Learned estimates of DFT results for possibly hypothetical materials

- Ba2AlTaO6 (R3): ML-r2SCAN heat of formation -3.27 eV/atom
- antimony telluride (0001) on strontium oxide (100), coincidence cell 2: ML-r²SCAN+rVV10 with HSE06 band edges valence-band edge of Sb2Te3 above that of SrO 0.64 eV